# Neural-network predictions for known or invented materials

- PBO3 in #9: ML-HSE06 α_e 5.10 Å³ per formula unit
- Zn2Al2Se5 in #4: ML-r2SCAN and r2SCAN+rVV10 α_e 31.8 Å³ per formula unit
- cesium pertechnetate in #62: ML-HSE06 α_e 10.2 Å³ per formula unit
- CaMg2B6Sb2O15 in #2: ML-HSE06 α_e 28.4 Å³ per formula unit
- Ti3PbO8 in #3: ML-HSE06 α_e 19.9 Å³ per formula unit
- CaMg7S8 in #156: ML-HSE06 α_e 42.8 Å³ per formula unit
- Sr2AlGaTe5 in #36: ML-HSE06 α_e 46.2 Å³ per formula unit
- BaAs2O5 in #59: ML-HSE06 α_e 12.8 Å³ per formula unit
- vanadium(IV) sulfate in #31: ML-r2SCAN+U and HSE06 α_e 13.5 Å³ per formula unit
- Ca9Cd6Sb5As5 in #64: ML-HSE06 α_e 77 Å³ per formula unit
- Na2Tl2VSeCl12 in #15: ML-HSE06 α_e 52.9 Å³ per formula unit
- ZnIn4Te7 in C2/c: ML-HSE06 α_e 73 Å³ per formula unit
- BaPdCl6 in #15: ML-r2SCAN and r2SCAN+rVV10 α_e 26.8 Å³ per formula unit
- In4ZrS8 in R3m: ML-r2SCAN α_e 50.8 Å³ per formula unit
- AgWO4 in #14: ML-PBEsol+U α_e 14.7 Å³ per formula unit
- Ba3SrIrO6 in #167: ML-PBEsol+U α_e 25.5 Å³ per formula unit
- Rb3SbS4 in #161: ML-r2SCAN and r2SCAN+rVV10 α_e 28.3 Å³ per formula unit
- CoGeO3 in C2/c: ML-r2SCAN+U and HSE06 α_e 6.20 Å³ per formula unit
- Y5O4F7 in #5: ML-r2SCAN and HSE06 α_e 19.5 Å³ per formula unit
- Zn2WO5 in #25: ML-HSE06 α_e 11.7 Å³ per formula unit
- Mg2BeO3 in #44: ML-r2SCAN α_e 5.64 Å³ per formula unit
- Sr2NiH4 in #62: ML-r2SCAN α_e 14.3 Å³ per formula unit
- Rb2SnF4 in #62: ML-r2SCAN α_e 11.5 Å³ per formula unit
- BeTi2O5 in Cmcm: ML-HSE06 α_e 10.8 Å³ per formula unit
- CdZn2Te3 in Cc: ML-r2SCAN and r2SCAN+rVV10 α_e 30.2 Å³ per formula unit
- BaAlGeH in #156: ML-r2SCAN α_e 17.0 Å³ per formula unit
- K2UO4 in Pnma: ML-HSE06 α_e 12.3 Å³ per formula unit
- AgCuZrSe3 in #11: ML-r2SCAN and HSE06 α_e 23.7 Å³ per formula unit
- Ba2TiS4 in #62: ML-HSE06 α_e 27.0 Å³ per formula unit
- Er3NbO4Cl6 in #176: ML-HSE06 α_e 31.0 Å³ per formula unit
- MgNb4O9 in P4/n: ML-HSE06 α_e 23.7 Å³ per formula unit
- KSm3ZnSiS8 in #1: ML-HSE06 α_e 44.5 Å³ per formula unit